{"formula": "triclinic strontium bismuth vanadium oxide Sr₂BiV₃O₁₁", "sg": "#2", "case": "Mn_V, under the most favorable growth conditions for the defect", "xc": "ML-r²SCAN with HSE06 band edges", "remark": "further charges may be stable", "defect formation energy with EF halfway between the VBM and CBM [eV]": 1.03}
{"formula": "cubic strontium difluoride (SrF₂)", "sg": "#225", "case": "Vac_F", "xc": "an ML model of the study of a defect (r²SCAN, against HSE06's band edges)", "remark": "further charges may be stable", "E_f(defect) at EF = (EV + EC)/2 for the most favorable chemical potentials [eV]": -2.15}